# Predictions of a model fitted to DFT (not simulated directly)

lanthanum palladium germanide (La2Pd5Ge) (space group P-1)
functional: ML-r2SCAN
solar-weighted absorptance of an optically thick sample: 46 %